ML estimates for materials that may not exist:

- film of hexagonal manganese bismuth (10-10) on hexagonal aluminum nitride (10-10), coincidence cell 4: ML-r2SCAN+rVV10 with HSE06 band edges (remark: this method failed a lab check) ΦBn 2.76 eV
- film of tetragonal molybdenum disilicide (101) on cubic Bi12GeO20 (100): ML-r2SCAN+rVV10 with HSE06 band edges (remark: this method failed a lab check) ΦBn 0.79 eV
- film of cubic LaRh2 (111) on monoclinic aluminum niobate (110): ML-r2SCAN+rVV10 with HSE06 band edges (remark: this method failed a lab check) ΦBn 0.86 eV
- Pm-3m TiRe(100) on C2/c V2Se9(110): ML-r2SCAN+rVV10 with HSE06 band edges (remark: this method failed a lab check) ΦBn 0.73 eV
- Fm-3m LaSe(100) on R-3m BaGeF6(10-10): ML-r2SCAN+rVV10 with HSE06 band edges (remark: this method failed a lab check) ΦBn 0.88 eV
- film of cubic aluminum (111) on rhombohedral RbLaS2 (0001): ML-r2SCAN+rVV10 with HSE06 band edges (remark: this method failed a lab check) ΦBn 3.04 eV
- film of cubic aluminum (110) on tetragonal Ba2ZnN2 (001): ML-r2SCAN+rVV10 with HSE06 band edges (remark: this method failed a lab check) ΦBn 0.26 eV
- I41md NbP(103) on R-3 ZnPdF6(01-12): ML-r2SCAN+rVV10 with HSE06 band edges (remark: this method failed a lab check) ΦBn 0.68 eV
- film of trigonal Ti6O (10-10) on hexagonal SrP (10-10): ML-r2SCAN+rVV10 with HSE06 band edges (remark: this method failed a lab check) ΦBn 0.12 eV
- film of cubic titanium nitride (100) on tetragonal copper indium sulfide (101): ML-r2SCAN+rVV10 with HSE06 band edges (remark: this method failed a lab check) ΦBn 0.25 eV
- film of trigonal ditantalum nitride (10-10) on rhombohedral CaSnF6 (11-20): ML-r2SCAN+rVV10 with HSE06 band edges (remark: this method failed a lab check) ΦBn 0.80 eV
- film of cubic silver (111) on tetragonal scandium vanadate (100): ML-r2SCAN+rVV10 with HSE06 band edges (remark: this method failed a lab check) ΦBn 0.28 eV
- film of rhombohedral Pt2Te3 (0001) on cubic K2Pt (111): ML-r2SCAN+rVV10 with HSE06 band edges (remark: this method failed a lab check) ΦBn 1.54 eV
- film of orthorhombic ruthenium diboride (001) on tetragonal bismuth oxyselenide (112): ML-r2SCAN+rVV10 with HSE06 band edges (remark: this method failed a lab check) ΦBn -0.48 eV
- film of cubic silver (111) on orthorhombic antimony selenide (100): ML-r2SCAN+rVV10 with HSE06 band edges (remark: this method failed a lab check) ΦBn 0.21 eV
- film of cubic TiRu (110) on rhombohedral gallium oxide (01-12), coincidence cell 2: ML-r2SCAN+rVV10 with HSE06 band edges (remark: this method failed a lab check) ΦBn 0.64 eV
- Fm-3m Ni(110) on I-4 InPS4(100): ML-r2SCAN+rVV10 with HSE06 band edges (remark: this method failed a lab check) ΦBn 1.85 eV
- film of hexagonal tantalum diboride (10-11) on cubic carbon (111): ML-r2SCAN+rVV10 with HSE06 band edges (remark: this method failed a lab check) ΦBn 4.40 eV
- film of hexagonal YGa2 (0001) on rhombohedral MgPSe3 (0001): ML-r2SCAN+rVV10 with HSE06 band edges (remark: this method failed a lab check) ΦBn 1.26 eV
- film of hexagonal ZrNi3 (10-10) on trigonal Hf2N2S (0001): ML-r2SCAN+rVV10 with HSE06 band edges (remark: this method failed a lab check) ΦBn 0.13 eV
- film of cubic aluminum (111) on orthorhombic BaPdS2 (010): ML-r2SCAN+rVV10 with HSE06 band edges (remark: this method failed a lab check) ΦBn 0.09 eV
- film of cubic lanthanum monotelluride (100) on rhombohedral manganese titanate (0001): ML-r2SCAN+rVV10 with HSE06 band edges (remark: this method failed a lab check) ΦBn 0.56 eV
- film of tetragonal tin (110) on orthorhombic sodium tetrafluoroaluminate (010): ML-r2SCAN+rVV10 with HSE06 band edges (remark: this method failed a lab check) ΦBn 3.82 eV
- film of orthorhombic Hf3AlN (021) on indium monoselenide (0001) (P-6m2): ML-r2SCAN+rVV10 with HSE06 band edges (remark: this method failed a lab check) ΦBn 0.69 eV